Task: estimate the ML-r²SCAN and r²SCAN+rVV10 result for CdZnS2 [R3m].
Answer: clamped-ion dielectric permittivity ε(∞) 5.5

Q: What does an ML model of the study of a defect (r²SCAN+rVV10, against HSE06's band edges) give for a Sm atom occupying a Mg lattice site in K6MgCl8 [P63/mmc, hexagonal] (remark: further charges may be stable)?
A: The E_f(defect) at EF = (EV + EC)/2 for the most favorable chemical potentials is -0.8 eV.

Task: estimate the ML-DFT (r2SCAN) result for amorphous tantalum-palladium-boron-tellurium (78 at.% Ta, 5 at.% Pd, 4 at.% B and 13 at.% Te) (remark: a learned potential made the glass).
Answer: mass density 14.5 g cm⁻³

Task: estimate the ML-DFT (r2SCAN) result for BaRh2Co9 [I41/amd, tetragonal].
Answer: estimated energy gap 0.0 eV

Task: estimate the ML-HSE06 + spin-orbit coupling result for the Zn0.5625Cd0.4375Te/Zn0.625Mg0.375Se heterojunction, coherently strained to (110)-oriented GaSb (remark: this method failed a lab check).
Answer: conduction band step from Zn0.5625Cd0.4375Te to Zn0.625Mg0.375Se -0.6 eV

Task: estimate the ML-r²SCAN with HSE06 band edges result for a film of ScIr on AlGaN2(0001) (remark: this method failed a lab check).
Answer: electron barrier height 1.3 eV

Task: estimate the ML-r²SCAN+rVV10 result for 2L-AuF (remark: this method failed a lab check).
Answer: W_sep 0.38 J/m2

Task: estimate the ML model of a dielectric-dependent hybrid + spin-orbit coupling result for the Sr0.5Ca0.5SnO3/PbTiO3 heterojunction, coherently strained to (001)-oriented SrTiO3 (remark: this method failed a lab check).
Answer: valence band step from PbTiO3 to Sr0.5Ca0.5SnO3 -1.9 eV